According to ML-r²SCAN+rVV10 with HSE06 band edges, tetragonal BaTe2(101) covered by cubic TbHg(100) (remark: this method failed a lab check; 4f levels left out) has an electron barrier of 0.49 eV. At the ML-r²SCAN+rVV10 level, 2L-InAsS4 (remark: this method failed a lab check) shows a work of separation of 0.249 J/m². At the ML-r²SCAN with HSE06 band edges level, Mg at an interstitial site in rhombohedral Pt2RbS3 (R-3m) (in the growth that favours it most) (remark: further charges may be stable) shows a formation energy with Fermi level in mid gap of 2.46 eV. At the ML-r²SCAN+rVV10 level, the polar orthorhombic hafnia-type ZrO2(100)/Cu(001) interface (remark: this method failed a lab check) shows a work of separation of 1.11 J/m².